Neural-network predictions for known or invented materials (not first-principles results):

[ML-DFT (r2SCAN)] YRuAgH in P4/nmm: shear modulus G = 42.2 GPa
[ML-r2SCAN+rVV10 with HSE06 band edges] LaSe₂ in P2₁/c, Se-site Sb (Sb_Se), growth conditions giving the lowest defect formation energy (remark: further charges may be stable): defect formation energy at mid-gap = 0.71 eV
[an ML model of a learned potential] amorphous SiO₂-Sc₂O₃-Ta₂O₅ (molar ratio 76.5:14.2:9.3): volumetric mass density = 3.29 g/cc
[ML-r2SCAN+rVV10] HoScSe3 in Cmcm: average lattice thermal conductivity κ_L at 300 K without isotope scattering (Boltzmann transport equation, r2SCAN) = 2.24 W m⁻¹ K⁻¹
[ML-hybrid DFT (HSE06)] N₉H₁₂O₅ in P1̄: predicted bandgap = 3.02 eV
[ML-r2SCAN+rVV10 with HSE06 band edges] RuIrTaSe₆ in Pmn2₁, Se-site Cl (Cl_Se), growth conditions giving the lowest defect formation energy (remark: further charges may be stable): defect formation energy at mid-gap = 0.81 eV
[ML-DFT (r2SCAN)] NaSrBP₂O₈ in Cc: bulk modulus K = 67 GPa
[ML-r2SCAN+rVV10 with HSE06 band edges] KCuO₂(110) deposited on Sr₂TiO₄(001): valence band offset ΔE_v (positive if lower in Sr₂TiO₄) = -1.00 eV
[ML-r2SCAN+rVV10] Mg₄BaCd₂ZnSb₁₆ in P1, (100) surface: surface energy γ = 0.49 J/m²
[ML-r2SCAN with hybrid band edges] film of amorphous ScO₁.₀₉N₀.₂₇ on 4H-SiC (remark: a learned potential made the glass; this method failed a lab check): conduction band offset (Sc₁O₁.₀₉N₀.₂₇ relative to 4H-SiC) = 0.17 eV
[ML-hybrid DFT (HSE06)] amorphous Al27Ge7Se66 (remark: a learned potential made the glass): predicted E_g (without band tails) = 2.55 eV
[ML-hybrid DFT (HSE06)] Hf₆Sc₂TiP₂N₄ in R3m: predicted bandgap = 0.00 eV
[ML-r2SCAN+rVV10] NaCsHfSe₃ in P2₁/m, (001) surface: ionization potential (IP) = 4.25 eV
[ML-DFT (r2SCAN)] AgNiPd₂ in P6₃/mmc, neutral Ni monovacancy (V_Ni), Ni-rich conditions: defect formation energy = 0.89 eV
[ML-DFT (r2SCAN)] Ba2CeF8 in C2/m (remark: without LO-TO splitting): highest-frequency Γ mode without LO–TO splitting = 468 cm-1
[ML-DFT (r2SCAN)] Hf₂Hg₂C in P3̄m1, (011̄3) surface: workfunction = 3.95 eV
[ML-r2SCAN+rVV10] Na₂CdGeS₄ in I4̄: formation enthalpy = -0.94 eV/atom
[ML-DFT (r2SCAN)] Sc₆Co₂Si in P4̄3m: predicted bandgap = 0.00 eV
[ML-hybrid DFT (HSE06)] K3Rb2CuRu6O24 in P4mm: predicted bandgap = 1.33 eV
[ML-r2SCAN with HSE06 band edges] BaZrO₃ in R3̄c, Zr-site Nb (Nb_Zr) (remark: further charges may be stable): acceptor level (0/-1) above E_v = 4.29 eV
[ML-r2SCAN with HSE06 band edges] Nb3Ir on Ge(111) (remark: this method failed a lab check): n-SBH = 0.52 eV
[ML-PBEsol+U] Ag₃SnF₇ in Cm: high-frequency relative permittivity = 3.09
[ML-DFT (r2SCAN)] Li₇Ca₃₅TaFe₂ in C2/m: shear modulus G = 8.5 GPa
[ML-hybrid DFT (HSE06)] Ca₂Fe₂O₅ in Ima2, (010) surface, from the bulk band edges: ionization potential (IP) = 6.45 eV